(SiO2)0.888(Al2O3)0.07(GeO2)0.043 glass; ML-r2SCAN+rVV10 (remark: a learned potential made the glass); Young's modulus of elasticity 69 GPa
TaS2/ML WSi2N4 contact; ML-r2SCAN+rVV10; ideal work of separation (unrelaxed) 0.33 J m-2
BaCa4Mg5 [P4/mmm]; ML-DFT-PBEsol; electron-phonon resistivity at 300 K 20.4 μΩ-cm
Ge12B34S54 glass (at.%); ML-DFT (r2SCAN) (remark: a learned potential made the glass); low-frequency dielectric constant 7.38
Ni3AgO [Pm-3m]; ML-DFT (r2SCAN); electron-phonon resistivity at 300 K 35.8 μΩ-cm
SrZn(SeO4)2 [R-3]; ML-DFT (r2SCAN); effective hole mass 3.5 mₑ
tetragonal YSi2(103) contact on GeF2(101); ML-r2SCAN+rVV10 with HSE06 band edges (remark: this method failed a lab check); φ_Bn 2.15 eV
PbTi3O8 [Cmmm]; ML-hybrid DFT (HSE06); predicted band gap E_g 2.77 eV
MoTl on amorphous HfO2; ML-DFT (r2SCAN) (remark: a learned potential made the glass; this method failed a lab check); effective work function 3.96 eV
Sc2RhSi [Amm2]; ML-r2SCAN, from the Fermi surface; average unscreened plasma frequency 3.46 eV
interface between Ca2N and AlN(10-10); ML-r2SCAN with HSE06 band edges (remark: this method failed a lab check); φ_Bn 2.71 eV
Si3MoIr2PtRh [P21/m], neutral platinum monovacancy (V_Pt), under platinum-rich conditions; ML-DFT (r2SCAN); formation energy E_f 2.03 eV
Zr9Se2 [P-1]; ML-DFT (r2SCAN); enthalpy of formation -0.51 eV per atom
H45Si33N22 glass (mass density 2.417 g cm⁻³); ML-r2SCAN+rVV10 (remark: a learned potential made the glass); Young's modulus of elasticity 122 GPa
interface between CaAl2 and Ge(110); ML-DFT (r2SCAN); energy per unit interface area 0.11 J m-2
Bi(0001)/ML BiOBr contact; ML-r2SCAN+rVV10; ideal work of separation (unrelaxed) 0.27 J m-2